1. Rb₂SrVB₅O₁₂ in P2₁: ML-r2SCAN meta-GGA Poisson's ratio (μ) 0.280
2. intermetallic TiIr₂ in Cmmm: ML-r2SCAN meta-GGA Poisson's ratio (μ) 0.284
3. Sc₂Pd₄FSn in R3̄m: ML-r2SCAN meta-GGA Poisson's ratio (μ) 0.409
4. HfFe₄Si₃ (hafnium iron silicide) in P4/mmm: ML-r2SCAN meta-GGA Poisson's ratio (μ) 0.238